Machine-learning estimates, not calculations

compound; method; remark; work of separation [J/m²]
Sr₂B₂O₅(101) (P2₁/c) covered by NdZn(110) (Pm3̄m); ML-predicted r2SCAN+rVV10; this method failed a lab check: work of separation; 1.08
RbLaO₂(101̄4) (R3̄m) covered by Pd(110) (Fm3̄m); ML-predicted r2SCAN+rVV10; this method failed a lab check: work of separation; 1.44
Fd-3m C(110) on I4/mmm Ba2HfS4(001); ML-predicted r2SCAN+rVV10; -; 0.91
P-4m2 Si3Ge(210) [diamond structure (310)] on I4mm Pb2ZrTiO6(100) [perovskite (110)]; ML-predicted r2SCAN+rVV10; -; 2.15